Neural-network predictions for real and hypothetical materials (not first-principles results):

ML-r²SCAN run on Nb2Ta3Ge in P4/mmm finished: plasma frequency along the direction where it is highest = 4.8 eV
ML-r²SCAN run on PtPd15Ga4 in P4/mmm finished: plasma frequency along the direction where it is highest = 3.6 eV
ML-r²SCAN run on NbInSb in Fddd finished: plasma frequency along the direction where it is highest = 2.8 eV
ML-r²SCAN run on Sc3Re8Cu in R3m finished: plasma frequency along the direction where it is highest = 3.7 eV
ML-r²SCAN run on MgNi2Zn2 in P4/mbm finished: plasma frequency along the direction where it is highest = 5.4 eV
ML-r²SCAN run on NiPd14Sb in Amm2 finished: plasma frequency along the direction where it is highest = 3.7 eV
ML-r²SCAN run on Sr3Mg2 in P63/m finished: plasma frequency along the direction where it is highest = 2.8 eV
ML-r²SCAN run on ordered Mg2.5Zn0.5Cu2 in P4/mmm finished: plasma frequency along the direction where it is highest = 7.9 eV
ML-r²SCAN run on Y3TiNb5Si4Ir9 in P-4m2 finished: plasma frequency along the direction where it is highest = 2.8 eV
ML-r²SCAN run on FCu4Au8 in I4/mmm finished: plasma frequency along the direction where it is highest = 6.4 eV
ML-r2SCAN+rVV10 run on FeVTe4 in C2/m finished: plasma frequency along the direction where it is highest = 2.8 eV
ML-r²SCAN run on Lu4Mg8ScGa8Rh in P21/m finished: plasma frequency along the direction where it is highest = 3.9 eV
ML-r²SCAN run on Hf6Ge3O2N in C2/m finished: plasma frequency along the direction where it is highest = 4.8 eV
ML-r²SCAN run on CsTaTi2SbAs2 in P-1 finished: plasma frequency along the direction where it is highest = 2.5 eV
ML-r²SCAN run on Ni5Pt6Mg in Immm finished: plasma frequency along the direction where it is highest = 5.3 eV
ML-r²SCAN run on Sr3Rh2Au2P4 in Immm finished: plasma frequency along the direction where it is highest = 3.9 eV
ML-r²SCAN run on Fe6Ge2CN in Imma finished: plasma frequency along the direction where it is highest = 2.3 eV
ML-r²SCAN run on La5YSc4 in Pbam finished: plasma frequency along the direction where it is highest = 3.2 eV
ML-r²SCAN run on Sc2Mg5In in Amm2 finished: plasma frequency along the direction where it is highest = 3.9 eV
ML-r2SCAN+rVV10 run on Sr4LaTe5 in I4/mmm finished: plasma frequency along the direction where it is highest = 2.4 eV
ML-r²SCAN run on ErSiSn in Pnma finished: plasma frequency along the direction where it is highest = 4.8 eV
ML-r²SCAN run on BaSrGe4C4 in P4mm finished: plasma frequency along the direction where it is highest = 3.9 eV
ML-r²SCAN run on Fe3Ir5 in Cmmm finished: plasma frequency along the direction where it is highest = 3.8 eV
ML-r²SCAN run on Mn4Ge2BiPd4 in P4/mmm finished: plasma frequency along the direction where it is highest = 4.5 eV